Machine-learning estimates, not calculations

| Formula | Theory | Remark | W_sep [J m⁻²] |
|---|---|---|---|
| tetragonal Ta₂B(101) deposited on hexagonal Ti₂InN(101̄0) | ML-r2SCAN+rVV10 | - | 2.6 |
| orthorhombic ZrPtGe(100) deposited on cubic ZrMo₂(100) | ML-r2SCAN+rVV10 | - | 4 |
| B2 TbMg(111) deposited on rhombohedral La₄Ti₃O₁₂(011̄2) | ML-r2SCAN+rVV10 | this method failed a lab check: work of separation | 2 |
| Pm-3m Cu3Au(111) on Im-3m Nb(111) | ML-r2SCAN+rVV10 | - | 3.3 |
| TiSi₂(010) [Cmcm] deposited on cubic YIr₂(100) | ML-r2SCAN+rVV10 | - | 4.1 |
| tetragonal WSi₂(110) deposited on corundum-type Mg₄Nb₂O₉(0001) | ML-r2SCAN+rVV10 | this method failed a lab check: work of separation | 0.9 |
| tetragonal WB(112) deposited on cubic NaCl(100) | ML-r2SCAN+rVV10 | this method failed a lab check: work of separation | 0.5 |
| Fm-3m NaBr(100) on Fm-3m NaF(100) | ML-r2SCAN+rVV10 | - | 0.2 |
| Ir(111)/Si-terminated V₃Si(111) (A15 structure) | ML-r2SCAN+rVV10 | this method has passed no lab check, and failed one on pairs that react | 5 |
| trigonal Ag₂F(101̄0) deposited on cubic Li₂Te(110) | ML-r2SCAN+rVV10 | this method failed a lab check: work of separation | 1.2 |
| bcc W(100) deposited on orthorhombic AgCu₂PS₄(010) | ML-r2SCAN+rVV10 | this method failed a lab check: work of separation | 3.2 |
| orthorhombic ZrSi(010) deposited on orthorhombic HfSi(110) | ML-r2SCAN+rVV10 | - | 2.6 |
| hexagonal NbSi₂(0001) deposited on cubic SrMg(110) | ML-r2SCAN+rVV10 | - | 2 |
| MAX-phase Ti₂AlN(0001) deposited on cubic Cs₂GeF₆(111) | ML-r2SCAN+rVV10 | this method failed a lab check: work of separation | 0.6 |
| orthorhombic PtGe₂(101) deposited on cubic YPo(100) | ML-r2SCAN+rVV10 | - | 1.9 |
| Pm-3m SrZrO3(100) on Pbcn Rh2S3(100) | ML-r2SCAN+rVV10 | - | 1.6 |
| cubic SrTe(100) deposited on orthorhombic ScAlN₂(110) [wurtzite (10-10)] | ML-r2SCAN+rVV10 | - | 1.4 |
| orthorhombic InS(010) deposited on hexagonal BeO(101̄0) | ML-r2SCAN+rVV10 | - | 0.9 |
| orthorhombic LaGaO₃(100) deposited on rock-salt KH(110) | ML-r2SCAN+rVV10 | - | 1 |
| hexagonal Sr₃GaN₃(0001) deposited on trigonal AgScSe₂(0001) | ML-r2SCAN+rVV10 | - | 1.4 |
| tetragonal Zr₉S₂(001) deposited on MoSi2-type TaNi₂(001) | ML-r2SCAN+rVV10 | - | 4.4 |
| K(110)/TiSi(110) (FeB structure) | ML-r2SCAN+rVV10 | this method has passed no lab check, and failed one on pairs that react | 0.9 |
| R-3m PdCoO2(0001) on Cmcm TiSi2(010) | ML-r2SCAN+rVV10 | - | 5.3 |
| trigonal Ti₂O(0001) deposited on trigonal NiTe₂(0001) | ML-r2SCAN+rVV10 | - | 2.7 |
| Ru(0001)/Ni₂Si(100) (Co2Si structure) | ML-r2SCAN+rVV10 | this method has passed no lab check, and failed one on pairs that react | 4.4 |
| hexagonal Pr(0001) deposited on cubic LaCd(111) | ML-r2SCAN+rVV10 | - | 1.7 |
| cubic LaZn(110) deposited on hexagonal YB₂(101̄0) | ML-r2SCAN+rVV10 | - | 3.8 |
| orthorhombic CoGe₂(110) deposited on cubic SrHg(110) | ML-r2SCAN+rVV10 | - | 2 |
| Fd-3m TiW(110) [bcc (110)] on P42/mnm SnO2(110) | ML-r2SCAN+rVV10 | this method failed a lab check: work of separation | 3.1 |
| tetragonal TiAl(101) deposited on tetragonal ZnSnAs₂(110) | ML-r2SCAN+rVV10 | this method failed a lab check: work of separation | 1.8 |
| rhombohedral Bi(0001) deposited on bcc Mo(110) | ML-r2SCAN+rVV10 | - | 1.5 |
| orthorhombic Ru₄Si₃(001) deposited on trigonal AgScSe₂(101̄0) | ML-r2SCAN+rVV10 | this method failed a lab check: work of separation | 1.5 |